1. PdBiFe₂O₆ [R3, rhombohedral]: ML-r2SCAN shifted to the HSE06 gap absorption threshold for vertical transitions at α = 10 μm⁻¹ 1.90 eV
2. Ca₂Cu₂Si₄PdPt [I-4m2, tetragonal]: ML-r²SCAN αs (opaque sample) 38.9 %
3. CuAg₇O₆₄ [R-3m, rhombohedral]: ML-r²SCAN compressional wave velocity 3.31 km s⁻¹
4. BiP [F-43m, cubic], P self-interstitial, in the growth that favours it most: ML-r2SCAN with HSE06 band edges (remark: further charges may be stable) energy of formation for net charge -1 with the electron chemical potential at the VBM 2.35 eV